Learned estimates of DFT results (not first-principles results)

We ran ML-DFT-r2SCAN on SnGe₅As₂(101̄7) surface (#160) and found that its work function is 4.67 eV.
We ran ML-r2SCAN0 on GaAsO₃ (#182) and found that its static dielectric constant is 7.3.
When BeZnSn2As4 (I-42m) is calculated with ML-DFT-r2SCAN (remark: without LO-TO splitting), the highest Γ-point phonon frequency is 500 cm⁻¹.
We ran ML-DFT-HSE06 on N on S's site in RbCuTeS3 (P213) (remark: further charges may be stable) and found that its trap level E_t − E_v (0/1-) is 1.09 eV.
When Ca₂MnCl₆ (#58) is calculated with ML-r2SCAN+U and HSE06, the static dielectric constant is 6.31.
When La2Mo3O12 (Pbcn) is calculated with ML-r2SCAN+U, the shear modulus G is 12.5 GPa.
We ran ML-DFT-r2SCAN on Fe₂Ir₃(0001) surface (#194) and found that its work function is 5.29 eV.
We ran ML-DFT-r2SCAN on BaB₂C₂ (#140) and found that its optical permittivity ε_opt is 12.4.
When diamond(111) with a Ti₅Ge₃ overlayer is calculated with ML-r2SCAN with HSE06 band edges (remark: this method failed a lab check), the n-type Schottky barrier height is 3.98 eV.
When AlGaN₂(0001) with a CaAg overlayer is calculated with ML-r2SCAN with HSE06 band edges (remark: this method failed a lab check), the n-type Schottky barrier height is 1.45 eV.
We ran ML-DFT-r2SCAN on 3C-SiC(100) with a Ca overlayer and found that its interface energy is 1.11 J/m².
When TiOs on BeTe(110) is calculated with ML-r2SCAN with HSE06 band edges (remark: this method failed a lab check), the n-type Schottky barrier height is 1.57 eV.
We ran ML-DFT-r2SCAN on K₆LaSb₃AsP₇ (#1) and found that its predicted band gap is 1.36 eV.
When the Sn(100)–CaWO₄(001) interface is calculated with ML-r2SCAN+rVV10 (remark: this method failed a lab check), the W_sep is 0.32 J/m².
When the (10-11) surface of Li5Rh2 (P63/mmc) is calculated with ML-DFT-r2SCAN, the work function is 2.91 eV.
We ran ML-DFT-r2SCAN on SmFe₂Si₂(1 0 5) surface (#139) and found that its work function is 3.48 eV.